1. (100)-oriented Be$_5$Ge$_2$P$_6$ surface in Pbam, from the bulk band edges: ML-HSE ionization potential 5.39 eV
2. Sr2CrSbO6 in Fm-3m, (210) surface, from the bulk band edges: ML-r2SCAN+U ionization potential 4.49 eV
3. aluminum phosphide (AlP) in Aea2, (001) face, from the bulk band edges: ML-r²SCAN ionization potential 5.84 eV
4. (110)-oriented Rb$_2$KLuCl$_6$ surface in Fm$\bar{3}$m, from the bulk band edges: ML-r2SCAN+rVV10 ionization potential 7.35 eV
5. (100)-oriented Sr$_2$CaLu$_6$Cu$_2$P$_2$O$_{20}$ surface in P1, from the bulk band edges: ML-r2SCAN+U ionization potential 5.92 eV
6. (10$\bar{1}$7)-oriented Sr$_9$Mg$_2$As$_6$S$_{20}$ surface in R$\bar{3}$, from the bulk band edges: ML-r²SCAN ionization potential 5.26 eV
7. (010)-oriented PbSnI$_4$ surface in C2/m, from the bulk band edges: ML-r2SCAN+rVV10 ionization potential 5.83 eV
8. (11$\bar{1}$)-oriented NaCaGaN$_2$ surface in P2$_1$/c, from the bulk band edges: ML-HSE ionization potential 3.37 eV